Mo$_{2}$FeCsO$_{8}$ [P6$_{3}$], 300 K | ML-r²SCAN+U | isotopically pure κ$_{ph}$ 0.9 W/(m·K)
barium ditelluride [I4/mmm], temperature: 300 | ML-DFT (r2SCAN) | isotropic average of the lattice thermal conductivity tensor at 300 K without isotopic disorder (phonon Boltzmann equation, r2SCAN meta-GGA) 1.4 W/(m·K)
zinc tetraphosphide [P2$_{1}$/c], 300 K | ML-DFT (r2SCAN) | isotopically pure κ$_{ph}$ 1.8 W/(m·K)
Sn$_{3}$TaLaCa$_{3}$O$_{13}$ [C2/c], 300 K | ML-DFT (r2SCAN) | isotopically pure κ$_{ph}$ 3.0 W/(m·K)
TiBaTeO$_{6}$ [P$\bar{3}$1c], 300 K | ML-r²SCAN+U | isotopically pure κ$_{ph}$ 5 W/(m·K)
H19C17N11O2 [P4/mbm] | ML-DFT (r2SCAN) | isotropic average of the lattice thermal conductivity tensor at 300 K without isotopic disorder (phonon Boltzmann equation, r2SCAN meta-GGA) 1.9 W/(m·K)
RuMo$_{2}$Nb$_{6}$Mn$_{3}$Mg$_{8}$O$_{32}$ [Pcca], 300 K | ML-r²SCAN+U | isotopically pure κ$_{ph}$ 5 W/(m·K)
Ag2SeS4 [I-4c2], temperature: 300 | ML-DFT (r2SCAN) | isotropic average of the lattice thermal conductivity tensor at 300 K without isotopic disorder (phonon Boltzmann equation, r2SCAN meta-GGA) 0.4 W/(m·K)
ordered InSe$_{0.4}$S$_{0.6}$ [Pbca] | ML-r²SCAN+rVV10 | isotropic average of the lattice thermal conductivity tensor at 300 K without isotopic disorder (phonon Boltzmann equation, r2SCAN meta-GGA) 1.1 W/(m·K)
BeAl2SiAs4 [I-4] | ML-DFT (r2SCAN) | isotropic average of the lattice thermal conductivity tensor at 300 K without isotopic disorder (phonon Boltzmann equation, r2SCAN meta-GGA) 81 W/(m·K)
La12Gd3YO24 [Ia-3], temperature: 300 | ML-DFT (r2SCAN) | isotropic average of the lattice thermal conductivity tensor at 300 K without isotopic disorder (phonon Boltzmann equation, r2SCAN meta-GGA) 6 W/(m·K)
RhAl$_{3}$S$_{6}$ [R3] | ML-DFT (r2SCAN) | isotropic average of the lattice thermal conductivity tensor at 300 K without isotopic disorder (phonon Boltzmann equation, r2SCAN meta-GGA) 9 W/(m·K)
SrBi2SnS6 [R3], at 300 K | ML-r²SCAN+rVV10 | isotopically pure κ$_{ph}$ 1.1 W/(m·K)
BaLi$_{2}$H$_{10}$Pt$_{2}$ [Fm$\bar{3}$m], 300 K | ML-DFT (r2SCAN) | isotopically pure κ$_{ph}$ 1.9 W/(m·K)
Sc$_{2}$MgO$_{4}$ [Cmcm] | ML-DFT (r2SCAN) | isotropic average of the lattice thermal conductivity tensor at 300 K without isotopic disorder (phonon Boltzmann equation, r2SCAN meta-GGA) 7 W/(m·K)
TbMoO4F [C2/m], at 300 K | ML-DFT (r2SCAN) | isotopically pure κ$_{ph}$ 2.2 W/(m·K)
PbScLiO$_{4}$ [Imma] | ML-DFT (r2SCAN) | isotropic average of the lattice thermal conductivity tensor at 300 K without isotopic disorder (phonon Boltzmann equation, r2SCAN meta-GGA) 7 W/(m·K)
CaHgMg$_{2}$Se$_{4}$ [R$\bar{3}$m] | ML-DFT (r2SCAN) | isotropic average of the lattice thermal conductivity tensor at 300 K without isotopic disorder (phonon Boltzmann equation, r2SCAN meta-GGA) 1.9 W/(m·K)
V$_{2}$MgRb$_{2}$Cs$_{4}$PoO$_{8}$ [P$\bar{3}$m1], 300 K | ML-DFT (r2SCAN) | isotopically pure κ$_{ph}$ 0.7 W/(m·K)
Sc$_{2}$Y$_{4}$O$_{9}$ [C2/m] | ML-DFT (r2SCAN) | isotropic average of the lattice thermal conductivity tensor at 300 K without isotopic disorder (phonon Boltzmann equation, r2SCAN meta-GGA) 5 W/(m·K)
Hf$_{2}$CaO$_{2}$N$_{2}$ [R$\bar{3}$m], 300 K | ML-DFT (r2SCAN) | isotopically pure κ$_{ph}$ 13 W/(m·K)
KNaAl2O(SbO4)2 [Pnma], at 300 K | ML-DFT (r2SCAN) | isotopically pure κ$_{ph}$ 2.3 W/(m·K)
WGa$_{2}$Zn$_{2}$O$_{8}$ [I$\bar{4}$m2], temperature: 300 | ML-DFT (r2SCAN) | isotropic average of the lattice thermal conductivity tensor at 300 K without isotopic disorder (phonon Boltzmann equation, r2SCAN meta-GGA) 8 W/(m·K)
AlYTeO$_{6}$ [P$\bar{3}$1c], 300 K | ML-DFT (r2SCAN) | isotopically pure κ$_{ph}$ 12 W/(m·K)